However they are worded, all statements below give machine-learned estimates of the named method's results, not calculations or measurements. Some random noise has been added.

The estimated HSE06 prediction for the binding energy Eb for neutral pair from neutral constituents (positive means attraction) of interstitial Cr next to interstitial Li in zinc-blende SiGe (F-43m, an ordered alloy) is 0.88 eV.
For a defect pair of substitutional Co on the Si site and substitutional La on the Ge site in zincblende SiGe (an ordered alloy), we find the estimated HSE06 association energy (positive = bound) for neutral defects to be about 1.63 eV.
Question: For the sulfur interstitial adjacent to substitutional vanadium in α-germanium, what is the binding energy of the complex (positive means attraction) for neutral defects in estimated HSE06? Answer: about 0.95 eV.
For the complex binding energy for neutral pair from neutral constituents (positive means attraction) for the complex formed by Au at an interstitial site and an O-for-Ge substitution (Auᵢ–O(Ge)) in zinc-blende SiGe (ordered mixed crystal), the estimated HSE06 value is about 2.5 eV.
What does estimated HSE06 give for the trap binding energy (last interstitial only, all species neutral, positive if trapped) of the defect in diamond-cubic Ge (Fd-3m) made by adding an interstitial Co atom to the vacancy-centred Zn3V cluster? about 1.68 eV.
